# A fitted model's guesses for possibly hypothetical materials (not first-principles results)

We ran ML-r2SCAN on IrCuMn6 (P-6m2, No. 187) and found that its ε″ (interband, 1.5 eV) is 28.

We ran ML-r2SCAN on Ti3S4 (Cmmm) and found that its ε″ (interband, 1.5 eV) is 10.

We ran ML-r2SCAN on hexagonal Y-Ni-Sn-Pt compound Y$_{6}$NiSn$_{2}$Pt$_{3}$ (No. 194) and found that its ε″ (interband, 1.5 eV) is 21.

We ran ML-r2SCAN on rhombohedral GaAuSbZr (No. 166) and found that its ε″ (interband, 1.5 eV) is 23.

When rhombohedral lanthanum tin selenide La$_{2}$SnSe (No. 166) is calculated with ML-r²SCAN+rVV10, the ε″ (interband, 1.5 eV) is 11.

When tetragonal lanthanum thorium gallium antimonide La$_{2}$ThGaSb$_{2}$ (No. 99) is calculated with ML-r²SCAN+rVV10, the ε″ (interband, 1.5 eV) is 13.

We ran ML-r2SCAN on tetragonal Sr-Au-Cu-Al compound Sr$_{2}$Au$_{3}$Cu$_{4}$Al (No. 115) and found that its ε″ (interband, 1.5 eV) is 19.

We ran ML-r2SCAN on tetragonal Hf-Zr-Zn-Co compound HfZr$_{2}$Zn$_{4}$Co$_{5}$ (No. 129) and found that its ε″ (interband, 1.5 eV) is 28.

When orthorhombic Ca$_{10}$Ni$_{2}$RuPbC$_{6}$ (No. 47) is calculated with ML-r2SCAN, the ε″ (interband, 1.5 eV) is 9.

We ran ML-r2SCAN on tetragonal scandium vanadium copper silicide Sc$_{2}$VCu$_{4}$Si$_{4}$ (No. 115) and found that its ε″ (interband, 1.5 eV) is 25.

When tetragonal Sr-Au-Zn-In compound Sr$_{2}$Au$_{3}$ZnIn$_{4}$ (No. 115) is calculated with ML-r2SCAN, the ε″ (interband, 1.5 eV) is 21.

We ran ML-r2SCAN on orthorhombic Ba$_{3}$Ga$_{14}$Pt$_{3}$Au$_{6}$C$_{7}$ (No. 43) and found that its ε″ (interband, 1.5 eV) is 19.

When BaIr2SnPt (P21/m) is calculated with ML-r2SCAN, the ε″ (interband, 1.5 eV) is 24.

We ran ML-r2SCAN on orthorhombic Zr-Au-In-Sn compound ZrAuInSn (No. 47) and found that its ε″ (interband, 1.5 eV) is 23.

We ran ML-r2SCAN on rhombohedral Y-Ti-Ni compound YTi$_{2}$Ni$_{9}$ (No. 166) and found that its ε″ (interband, 1.5 eV) is 44.

When orthorhombic Hf-Ni-Ir compound Hf$_{2}$Ni$_{3}$Ir$_{3}$ (No. 47) is calculated with ML-r2SCAN, the ε″ (interband, 1.5 eV) is 27.

We ran ML-r2SCAN on monoclinic Y$_{6}$NiSbAs (No. 8) and found that its ε″ (interband, 1.5 eV) is 17.

We ran ML-r²SCAN+rVV10 on monoclinic barium cadmium bismuth fluoride Ba$_{5}$Cd$_{2}$Bi$_{5}$F (No. 3) and found that its ε″ (interband, 1.5 eV) is 6.2.

We ran ML-r²SCAN+rVV10 on tetragonal cerium zirconium selenide CeZrSe$_{5}$ (No. 115) and found that its ε″ (interband, 1.5 eV) is 8.

When rhombohedral Ca$_{2}$Bi$_{7}$SbSe$_{10}$ (No. 160) is calculated with ML-r²SCAN+rVV10, the ε″ (interband, 1.5 eV) is 9.

We ran ML-r2SCAN on Sc7AlGa2Ru3Pt (R-3m) and found that its ε″ (interband, 1.5 eV) is 15.

When Pt9AuGa2 (P4/mmm) is calculated with ML-r2SCAN, the ε″ (interband, 1.5 eV) is 32.

We ran ML-r2SCAN on tetragonal Ca$_{2}$Ni$_{2}$GeSi (No. 99) and found that its ε″ (interband, 1.5 eV) is 14.

We ran ML-r2SCAN on cubic Y-Ru-In compound Y$_{4}$RuIn (No. 216) and found that its ε″ (interband, 1.5 eV) is 22.

When Nb4V2ZnRu (P-31c) is calculated with ML-r2SCAN, the ε″ (interband, 1.5 eV) is 43.

When tetragonal La-Mg-Co-Al compound La$_{2}$MgCoAl (No. 123) is calculated with ML-r2SCAN, the ε″ (interband, 1.5 eV) is 20.

When monoclinic DyHf$_{2}$TiTlPt$_{2}$ (No. 12) is calculated with ML-r2SCAN, the ε″ (interband, 1.5 eV) is 26.

We ran ML-r2SCAN on tetragonal Ni-Mo-Zn compound Ni$_{2}$MoZn (No. 123) and found that its ε″ (interband, 1.5 eV) is 32.

We ran ML-r2SCAN on cubic Y-Mn-Co compound YMnCo$_{4}$ (No. 216) and found that its ε″ (interband, 1.5 eV) is 34.

We ran ML-r2SCAN on monoclinic Ba$_{8}$In$_{4}$AgBi$_{3}$Pd$_{24}$ (No. 12) and found that its ε″ (interband, 1.5 eV) is 22.

When Sc2Zn3SnGe4 (P-4m2) is calculated with ML-r2SCAN, the ε″ (interband, 1.5 eV) is 38.

We ran ML-r2SCAN on Mg2CuAu (P-3m1) and found that its ε″ (interband, 1.5 eV) is 17.